Formula  Space group  System  Method  Result
Bi3FeSe7  P21  -  ML-r²SCAN+U and PBEsol+U  largest longitudinal piezoelectric stress constant 0.8 C/m²
SrMgPt2In4  Amm2  -  ML-r²SCAN  interband imaginary permittivity ε″ at 0.5 eV 60
OsBe4Ge  F-43m  -  ML-r²SCAN  reflectance at the dip 44 %
NaSbI3Cl3  P21  -  ML-r²SCAN  mean atomic volume 36 Å3/atom
Fr2RbCd2F7  I4/mmm  -  ML-r²SCAN  energy separation between the two highest valence bands 0.00 eV
Sc2In  P63/mmc  -  ML-r²SCAN  K 70 GPa
Bi4TeSe3S2  Pmc2_1  temp. 300 K  ML-r²SCAN+rVV10  frequency ω at which the normalized cumulative κ_L reaches 90% 88 cm-1
CaAcTl2  Fm-3m  -  ML-r²SCAN  optical reflectivity R at 650 nm 65 %
RhSnS4  Pm  -  ML-r²SCAN+rVV10  E-modulus 65 GPa
MgAg4HgS4  Ama2  -  ML-HSE  R (below E_g) 0.18
Cu4TiTe4  I-42m  -  ML-r²SCAN  linear pressure coefficient of E_g -15 meV/GPa
Ba2InGa3Si4  Pm  -  ML-r²SCAN  elastic modulus c44 40 GPa